Re(0001) on NaCl(110) (rock salt structure) was studied in ML-r²SCAN+rVV10 with HSE06 band edges, where its ΦBn equals 2.49 eV.

Within ML-r²SCAN+rVV10 with HSE06 band edges, a Cu-site vacancy (V(Cu)) in Cu5Si3Sn2As7 (I4/m, no. 87) (remark: further charges may be stable) is found to have a (0/-1) charge transition level above the VBM of 0.01 eV.

Within ML-r²SCAN+rVV10, bilayer Pb2Fe2S5 (remark: this method failed a lab check) is found to have a W_sep of 0.349 J m⁻².

A Se self-interstitial (Se(i)) in MgBeSe2 (Pna21, no. 33) was studied in ML-HSE (remark: further charges may be stable), where its (+1/0) charge transition level above the VBM equals 0.61 eV.

Within ML-r²SCAN, Be4H7F (Pmn21, no. 31) is found to have an average electron effective mass of 0.91 m_0.

molybdenum containing dissolved lithium at 650 kelvin was studied in ML-r²SCAN, where its free energy of grain boundary segregation equals -0.58 eV.

Within ML-r²SCAN, Zn3Ge3N4 (P1, no. 1) is found to have an estimated energy gap of 0.00 eV.

Ti5Ge3 on 4H-SiC(0001) was studied in ML-r²SCAN with HSE06 band edges (remark: this method failed a lab check), where its ΦBn equals 0.93 eV.